According to ML-r²SCAN, NaVO8I2 (space group P21/c, No. 14) has an electron effective mass m* of 6.5 mₑ.
At the ML-r²SCAN+rVV10 level, C14H14CdCl2Y2O4 (space group P-1, No. 2) shows an electron effective mass m* of 5.1 mₑ.
According to ML-r²SCAN, Ag3SnF7 (space group Cm) has an electron effective mass m* of 0.51 mₑ.
At the ML-r²SCAN+rVV10 level, Fr2Rb3Na2Ag8V5O20 (space group I-42m) shows an electron effective mass m* of 1.27 mₑ.
According to ML-r²SCAN+rVV10, Be2ZnSe3 (space group P42/mmc, No. 131) has an electron effective mass m* of 0.38 mₑ.
According to ML-r²SCAN+rVV10, SnLi2Br4 (space group C2/m, No. 12) has an electron effective mass m* of 0.51 mₑ.
According to ML-r²SCAN, without spin-orbit coupling, over all directions, SnZnO3 (space group R3c, No. 161) has an electron effective mass m* of 0.231 mₑ.
According to ML-r²SCAN, Au6NiTc2Cs3O12 (space group Pccn, No. 56) has an electron effective mass m* of 4.7 mₑ.
According to ML-r²SCAN, ordered Mg0.5Hg0.5Te (space group R3m, No. 160) has an electron effective mass m* of 0.076 mₑ.
According to ML-r²SCAN, W3La2O12 (space group C2/c, No. 15) has an electron effective mass m* of 3.4 mₑ.
According to ML-r²SCAN+rVV10, C17H12N2 (space group P-1, No. 2) has an electron effective mass m* of 5.1 mₑ.
According to ML-r²SCAN, Be6Sr2BaN6 (space group C2/c, No. 15) has an electron effective mass m* of 0.64 mₑ.
According to ML-r²SCAN, Zr2HfN4 (space group P21/m, No. 11) has an electron effective mass m* of 0.50 mₑ.
At the ML-r²SCAN level, SrGa2Sb2O7 (space group R32) shows an electron effective mass m* of 1.03 mₑ.
According to ML-r²SCAN+rVV10, P19H13ClO2 (space group P21) has an electron effective mass m* of 4.8 mₑ.
At the ML-r²SCAN+U level, HoCuO2 (space group P21/c) shows an electron effective mass m* of 0.52 mₑ.
At the ML-r²SCAN+rVV10 level, PbMo2O7(O3) (space group P21/m) shows an electron effective mass m* of 5.4 mₑ.
At the ML-r²SCAN+rVV10 level, ZrSc2S5 (space group Cmcm, No. 63) shows an electron effective mass m* of 1.03 mₑ.
At the ML-r²SCAN+rVV10 level, C30Br30BaF6Fr6O2 (space group P-1, No. 2) shows an electron effective mass m* of 3.2 mₑ.
According to ML-r²SCAN+rVV10, Ca4NCl5 (space group C2/m, No. 12) has an electron effective mass m* of 0.76 mₑ.
According to ML-r²SCAN+rVV10, ordered BaZr0.75Ti0.25O3 (space group P4/mmm, No. 123) has an electron effective mass m* of 0.74 mₑ.
According to ML-r²SCAN+rVV10, Mn2SBr2 (space group P-3m1) has an electron effective mass m* of 1.42 mₑ.
According to ML-r²SCAN, VNa3F8 (space group P42/mnm, No. 136) has an electron effective mass m* of 20.4 mₑ.
At the ML-r²SCAN+U level, Ni2Lu2O7 (space group Imma, No. 74) shows an electron effective mass m* of 0.88 mₑ.